These calculated values have been blurred a little, so none is exact.

Note on In-vacancy-assisted migration of In-site Ti in bixbyite indium oxide (q=-2) (remark: The lowest form's or the saddle's largest moves, in the smaller cell and then in HSE06, add up to over 0.8 Å, so HSE06's value is less sure): energy of the highest saddle point for an impurity jump with approximate r2SCAN is about 1.77 eV.
Property: energy of the highest saddle point for an impurity jump; system: O migration by the vacancy mechanism in BN (F-43m, zinc-blende, on N's site, paired with a vacancy of N, charge +2) (remark: The guest and the vacancy have formal charges of one sign, so they may repel, and be kept together only by the definition); approximate r2SCAN value: 5.65 eV.
System: Ta migration by the vacancy mechanism in SnO2 (P42/mnm, rutile, on Sn's site, paired with a vacancy of Sn, charge -3); functional: approximate r2SCAN; energy of the highest saddle point for an impurity jump: 3.6 eV.
System: Cu migration by the vacancy mechanism in TiC (Fm-3m, rock-salt, on Ti's site, paired with a vacancy of Ti) (remark: The search reached its limit of time before it had tried every likely hop, so a lower path is likelier than usual; The C atoms round a vacancy of Ti can bond to each other in many ways, of which a search meets only some); functional: approximate r2SCAN; energy of the highest saddle point for an impurity jump: 2.46 eV.
[approximate r2SCAN] The energy of the highest saddle point for an impurity jump for O-vacancy-assisted migration of O-site F in corundum alumina (q=+3) (remark: The guest and the vacancy have formal charges of one sign, so they may repel, and be kept together only by the definition) is 2.2 eV.
[approximate HSE06] The energy of the highest saddle point for an impurity jump for B migration by the vacancy mechanism in SiC (P63mc, 4H, on C's site, paired with a vacancy of C, charge -1) is 3.90 eV.
The energy of the highest saddle point for an impurity jump that approximate HSE06 assigns to Hf-vacancy-assisted migration of Hf-site Ti in polar orthorhombic hafnium oxide (q=-4) is about 2.58 eV.
Using approximate HSE06, we find that the energy of the highest saddle point for an impurity jump for P-vacancy-assisted migration of P-site As in zinc blende gallium phosphide (q=+1) is about 2.18 eV.
For the energy of the highest saddle point for an impurity jump of Si-vacancy-assisted migration of Si-site Bi in 3C-silicon carbide (q=0, unpaired electrons: 1) (remark: The lowest form's or the saddle's largest moves, in the smaller cell and then in HSE06, add up to over 0.8 Å, so HSE06's value is less sure), approximate r2SCAN yields about 4.19 eV.
With approximate HSE06, the energy of the highest saddle point for an impurity jump for N-vacancy-assisted migration of N-site S in orthorhombic disilicon dinitride oxide (q=+2) (remark: At the highest saddle the closed shell isn't the lowest electronic state) is 3.95 eV.
The energy of the highest saddle point for an impurity jump that approximate r2SCAN assigns to Se-vacancy-assisted migration of Se-site S in bulk 2H-tungsten diselenide (q=0) is about 3.26 eV.
Within approximate r2SCAN, the energy of the highest saddle point for an impurity jump for Ni-vacancy-assisted migration of Ni-site Cu in orthorhombic nickel monosilicide comes to 2.24 eV.
When O-vacancy-assisted migration of O-site N in α-quartz germanium dioxide (q=-1) (remark: At the highest saddle the closed shell isn't the lowest electronic state) is treated with approximate HSE06, the energy of the highest saddle point for an impurity jump is 3.1 eV.
The energy of the highest saddle point for an impurity jump for Ni-vacancy-assisted migration of Ni-site Cu in fluorite-type nickel disilicide (remark: In r2SCAN the search met a form with two or more host atoms on other elements' sites, 2.9 eV under the path's top), according to approximate r2SCAN, is 2.55 eV.
We report the approximate HSE06 energy of the highest saddle point for an impurity jump for C migration by the vacancy mechanism in BeO (P63mc, wurtzite, on O's site, paired with a vacancy of O, charge -2) (remark: At the highest saddle the closed shell isn't the lowest electronic state) as about 4.2 eV.
Using approximate HSE06, we find that the energy of the highest saddle point for an impurity jump for Ga-vacancy-assisted migration of Ga-site Si in zinc blende gallium arsenide (q=-2) is 2.37 eV.
